Estimates for ideal, clean interfaces

Ni(110) (Fm3̄m)/Nb₅Se₄(100) (I4/m) interface by ML-estimated r2SCAN+rVV10 → work of separation 1.78 J m-2
MgPd(100) (Pm3̄m)/PtTe₂(0001) (P3̄m1) interface by ML-estimated r2SCAN+rVV10 → work of separation 1.57 J m-2
NbSe₃(001) (P2₁/m)/Mo₅Si₃(110) (I4/mcm) interface by ML-estimated r2SCAN+rVV10 → work of separation 2.31 J m-2
Cr₃Si(111) (Pm3̄n)/TiSe₂(0001) (P3̄m1) interface by ML-estimated r2SCAN+rVV10 → work of separation 2.33 J m-2
Pnma CuSbS2(100) on Immm K2PtS2(001) by ML-estimated r2SCAN+rVV10 → work of separation 0.48 J m-2
Nb₃Pt(110) (Pm3̄n)/Co(101̄0) (P6₃/mmc) interface by ML-estimated r2SCAN+rVV10 → work of separation 4.35 J m-2
Fm-3m NaI(100) on P4/nmm LaOF(001) by ML-estimated r2SCAN+rVV10 → work of separation 0.61 J m-2
LiRhO₂(0001) (R3̄m)/RuAs₂(001) (Pnnm) interface by ML-estimated r2SCAN+rVV10 → work of separation 1.18 J m-2
Sc₃InN(110) (Pm3̄m)/NbIr₃(110) (Pm3̄m) interface by ML-estimated r2SCAN+rVV10 → work of separation 3.97 J m-2
ZrS(001) (P4/nmm)/Gd₃NbO₇(100) (Cmcm) interface by ML-estimated r2SCAN+rVV10 (remark: this method failed a lab check: work of separation) → work of separation 0.9 J m-2
Zr₅Al₃C(101̄0) (P6₃/mcm)/LaMg(110) (Pm3̄m) interface by ML-estimated r2SCAN+rVV10 → work of separation 2.32 J m-2
V₂AlC(101̄0) (P6₃/mmc)/YbHg(110) (Pm3̄m) interface by ML-estimated r2SCAN+rVV10 → work of separation 1.87 J m-2
Al(100) (Fm3̄m)/K₃As(101̄1) (P6₃/mmc) interface by ML-estimated r2SCAN+rVV10 (remark: this method failed a lab check: work of separation) → work of separation 0.51 J m-2
NiAl(110) on MgTiO3(0001) (ilmenite structure) by ML-estimated r2SCAN+rVV10 (remark: this method failed a lab check: a work of adhesion's change between two substrates) → work of separation 0.71 J m-2
Nb₂C(201) (Pnma)/NbN(101̄0) (P6̄m2) interface by ML-estimated r2SCAN+rVV10 → work of separation 3.52 J m-2
MoSe₂(0001) (P6₃/mmc)/Ho₂O₂Se(0001) (P3̄m1) interface by ML-estimated r2SCAN+rVV10 → work of separation 0.36 J m-2
V₈N(110) (P4₂/mnm)/Ni(110) (Fm3̄m) interface by ML-estimated r2SCAN+rVV10 → work of separation 4.98 J m-2
Nb(110) (Im3̄m)/HfMo₂(111) (Fd3̄m) interface by ML-estimated r2SCAN+rVV10 → work of separation 5.36 J m-2
ZrH₂(101) (I4/mmm)/LiZn(100) (Fd3̄m) interface by ML-estimated r2SCAN+rVV10 → work of separation 1.74 J m-2
Ta₂Si(211) (I4/mcm)/SiS₂(110) (Ibam) interface by ML-estimated r2SCAN+rVV10 (remark: this method failed a lab check: work of separation) → work of separation 0.87 J m-2
NdRhO₃(100) (Pnma)/YScO₃(100) (Pnma) interface by ML-estimated r2SCAN+rVV10 → work of separation 3.3 J m-2
Im-3m Na(110) on P6/mmm LaCu2(10-10) by ML-estimated r2SCAN+rVV10 → work of separation 1.27 J m-2
Pnnm RuP2(010) on R-3c Fe2O3(0001) by ML-estimated r2SCAN+rVV10 → work of separation 1.33 J m-2
Pm-3m PbTiO3(100) on P-3m1 CaI2(0001) by ML-estimated r2SCAN+rVV10 → work of separation 0.33 J m-2